ML estimates for possibly hypothetical materials (not first-principles results).

BCNdS (Cmce); ML-r²SCAN+rVV10; Debye temperature of the mean phonon frequency: 798 K
Li2MnV2NiO8 (P-1); ML-r²SCAN+U; Debye temperature of the mean phonon frequency: 747 K
AuHf5Sb3 (P63/mcm); ML-r²SCAN; Debye temperature of the mean phonon frequency: 231 K
Al3Ni2 (P-3m1); ML-r²SCAN; Debye temperature of the mean phonon frequency: 493 K
MnTaVO6 (Cm); ML-r²SCAN+U; Debye temperature of the mean phonon frequency: 715 K
Cu4Ir10Pa9Zn6 (Immm); ML-r²SCAN; Debye temperature of the mean phonon frequency: 218 K
ordered AgIn0.5Ga0.5Se2 (I-4); ML-r²SCAN; Debye temperature of the mean phonon frequency: 249 K
AsIn2Zn8 (P4/mmm); ML-r²SCAN; Debye temperature of the mean phonon frequency: 213 K
BiBrCdSe2 (Pnma); ML-r²SCAN; Debye temperature of the mean phonon frequency: 200 K
Nb2O5 (Pbam); ML-r²SCAN; Debye temperature of the mean phonon frequency: 730 K
GeN2O2Tm2 (P-3m1); ML-r²SCAN; Debye temperature of the mean phonon frequency: 682 K
Ba2HfMnO15W3 (P63mc); ML-r²SCAN+U; Debye temperature of the mean phonon frequency: 703 K